# Estimates from a network trained on simulations for known or invented materials (not calculations)

crystal & symmetry & case & functional & close anti-site pair energy [eV] \\
\hline
InSi4Au8Se2 & P4/mmm & Si and Se on each other's sites, charge: 0 & ML-r2SCAN & 1.43 \\
K12Mg2PdS10 & C2 & Mg and S on each other's sites, charge: 0 & ML-r2SCAN & 2.81 \\
Ba5Ge5Rh & P-6m2, #187 & pair of Ge_Rh and Rh_Ge antisite defects, charge: 0 & ML-r2SCAN & 1.47 \\
Sn4Ge2W3 & P4/mbm, #127 & pair of Ge_W and W_Ge antisite defects, charge: 0 & ML-r2SCAN & 2.00 \\
Ba2ZrAg2 & P4/mbm, #127 & pair of Ba_Zr and Zr_Ba antisite defects, charge: 0 & ML-r2SCAN & 0.80 \\
LaPd2Sn2 & P4/nmm, #129 & pair of Sn_Pd and Pd_Sn antisite defects, charge: 0 & ML-r2SCAN & 1.15 \\
Rb2TlScF6 & R-3, #148 & pair of F_Rb and Rb_F antisite defects, charge: 0 & ML-r2SCAN & 2.78 \\
NiPS3 & C2/m & P and S on each other's sites, charge: 0 & ML-r²SCAN+rVV10 & 3.53 \\
MgCoGa4 & P-62m, #189 & pair of Ga_Co and Co_Ga antisite defects, charge: 0 & ML-r2SCAN & 1.28 \\
SnTaSe2 & P63/mmc, #194 & pair of Se_Ta and Ta_Se antisite defects, charge: 0 & ML-r2SCAN & 6.01 \\
Sr4Al9Cu5Ir3 & F-43m, #216 & pair of Ir_Cu and Cu_Ir antisite defects, charge: 0 & ML-r2SCAN & 0.22 \\
TlGe52Bi & R3m, #160 & pair of Ge_Tl and Tl_Ge antisite defects, charge: 0 & ML-r²SCAN+rVV10 & 0.26 \\
Pt5TlAs & P4/mmm, #123 & pair of Pt_As and As_Pt antisite defects, charge: 0 & ML-r2SCAN & 2.26 \\
NaPd3Si2 & Imma, #74 & pair of Na_Pd and Pd_Na antisite defects, charge: 0 & ML-r2SCAN & 1.72 \\
RbHf5N6 & R-3m & N and Rb on each other's sites, charge: 0 & ML-r2SCAN & 5.90 \\
ordered Hg0.8Cd0.2Te & P3m1, #156 & pair of Cd_Hg and Hg_Cd antisite defects, charge: 0 & ML-r²SCAN+rVV10 & -0.08 \\
CaNb4Hg3F20 & P-1, #2 & pair of Ca_Nb and Nb_Ca antisite defects, charge: 0 & ML-r²SCAN+U & 2.43 \\
Sr4Al2N & I41/amd, #141 & pair of Al_Sr and Sr_Al antisite defects, charge: 0 & ML-r2SCAN & 2.64 \\
KMgH3 & Pnma, #62 & pair of Mg_K and K_Mg antisite defects, charge: 0 & ML-r2SCAN & 2.66 \\
LiHoCdP2 & P2/m, #10 & pair of Cd_Li and Li_Cd antisite defects, charge: 0 & ML-r²SCAN+rVV10 & 0.65 \\
CaAg4Sb2 & R-3m, #166 & pair of Ag_Sb and Sb_Ag antisite defects, charge: 0 & ML-r2SCAN & 1.52 \\
Ba4GdTc3O12 & Imm2 & Tc and O on each other's sites, charge: 0 & ML-r2SCAN & 8.31 \\
C16H15N3O4 & P-1, #2 & pair of N_C and C_N antisite defects, charge: 0 & ML-r2SCAN & 0.54 \\
Nb3Cd3N & Pmma, #51 & pair of Nb_Cd and Cd_Nb antisite defects, charge: 0 & ML-r2SCAN & 2.29 \\
Hf4ScN4 & I4/m, #87 & pair of Hf_Sc and Sc_Hf antisite defects, charge: 0 & ML-r2SCAN & 0.08 \\
Am3NbO6 & P21/c, #14 & pair of Am_Nb and Nb_Am antisite defects, charge: 0 & ML-r2SCAN & 2.17 \\
BaAg2 & I4/mmm, #139 & pair of Ag_Ba and Ba_Ag antisite defects, charge: 0 & ML-r2SCAN & 2.76 \\
GeNi2Y & Fm-3m & Y and Ge on each other's sites, charge: 0 & ML-r2SCAN & 1.72 \\
MoCa2MnAl2 & P4mm & Mn and Mo on each other's sites, charge: 0 & ML-r2SCAN & -0.11 \\
MnGe7Te8 & R3m, #160 & pair of Ge_Mn and Mn_Ge antisite defects, charge: 0 & ML-r²SCAN+rVV10 & 0.15 \\
Nb2HgGeO8 & Pc, #7 & pair of Hg_Nb and Nb_Hg antisite defects, charge: 0 & ML-r2SCAN & 2.16 \\